Surrogate-model predictions

Crystal; Symmetry; System; Theory; Result
quartz-type GeO2; -; Ga-on-Ge substitution and one Cu atom in an interstitial position side by side; ML-predicted HSE06; binding energy evaluated at mid-gap 1.17 eV
cubic In2O3; -; H interstitial directly beside a single Al atom replacing In; estimated HSE06; fixed-charge binding energy (q = +1) 0.23 eV
wurtzite AlN; -; As_N-N_i complex; ML-HSE06; binding energy (positive if they attract) (As_N(+2) + N_i(+2) → As_N–N_i(+4)) 1.21 eV
monoclinic ZrO2; -; C_i-F_i pair; ML-HSE06; binding energy with the Fermi level at the host's own trapped hole's level -0.08 eV
HfZrO4; Pc; 1NN complex of Si at a site normally held by Hf with the C interstitial, an ordered alloy; ML-HSE06; fixed-charge binding energy for Si_Hf(0) + C_i(-2) → Si_Hf–C_i(-2) 1.55 eV
wurtzite GaN; P63mc; first-neighbour pair formed by Te at a site normally held by N and Be on the Ga sublattice; ML-estimated HSE06; binding energy (positive if they attract) (Fermi level at mid-gap) 1.55 eV
c-Si; -; substitutional Re on the Si site with Pt substituting for Si as its nearest neighbour; ML-HSE06; E_B (neutral) 1.51 eV
α-quartz SiO2; -; interstitial Cu directly beside O at an interstitial site; ML-predicted HSE06; energy lowering upon pairing, Cu_i(+1) + O_i(-2) → Cu_i–O_i(-1) 3.06 eV
3C-SiC; F-43m; first-neighbour pair formed by N on the Si sublattice and a single Sb atom replacing C; ML-predicted HSE06; charge-neutral pair binding energy 1.82 eV
zinc-blende InP; -; 1NN complex of a single Ga atom replacing In with W substituting for In; ML-estimated HSE06; energy gain upon Ga_In(0) + W_In(0) → Ga_In–W_In(0) -0.02 eV
diamond (C); -; F on C's site next to Zn on C's site; estimated HSE06; binding energy (positive if they attract) (F_C(+1) + Zn_C(0) → F_C–Zn_C(+1)) 5.66 eV
α-Al2O3; R-3c; nearest-neighbor pair of a N atom occupying an O site and substitutional As on the Al sublattice; surrogate HSE06; energy gain upon As_Al(+2) + N_O(+1) → As_Al–N_O(+3) -0.11 eV